Approximate values: calculated results with some random noise added.

For vacancy-mediated C diffusion on the O sublattice in rutile tin(IV) oxide (net charge 0, unpaired electrons: 2) (remark: At the lowest form or the saddle a carrier is only weakly bound, and spreads over much of the supercell), we find the approximate HSE max. ETS over solute jumps to be 1.4 eV.
The predicted max. ETS over solute jumps for vacancy-mediated B diffusion on the C sublattice in 4H-carborundum (singly negative), using approximate r²SCAN, is 4.00 eV.
Note on As migration by the vacancy mechanism in GaP (F-43m, zinc-blende, on P's site, paired with a vacancy of P, charge -1): max. ETS over solute jumps with approximate HSE is about 2.2 eV.
The value we adopt for the approximate r²SCAN max. ETS over solute jumps of vacancy-mediated S diffusion on the C sublattice in diamond-cubic carbon (net charge 0) (remark: The program warned of excitonic_instability at the lowest form or on the highest hop, so an electronic state may not be the lowest) is 7.80 eV.
The table lists the approximate r²SCAN max. ETS over solute jumps for Sn migration by the vacancy mechanism in Ga2O3 (C2/m, β-phase, on Ga's site, paired with a vacancy of Ga, charge -2) (remark: r2SCAN's barrier changed by -0.33 eV from the smaller supercell to the larger, so it may not be converged in the cell's size) as 3.00 eV.
The entry for vacancy-mediated Si diffusion on the B sublattice in zinc blende boron monoarsenide (doubly negative) records the approximate HSE max. ETS over solute jumps as 1.7 eV.
With approximate r²SCAN, the max. ETS over solute jumps for vacancy-mediated Cl diffusion on the S sublattice in bulk 2H-moly disulfide (singly positive) (remark: In r2SCAN, at the highest saddle, a mostly empty level lies below the host's valence edge, so the defect may not quite hold this charge there) is 3.1 eV.
Turning to vacancy-mediated Si diffusion on the Al sublattice in zinc blende aluminium arsenide (doubly negative), the approximate r²SCAN max. ETS over solute jumps amounts to about 2.38 eV.
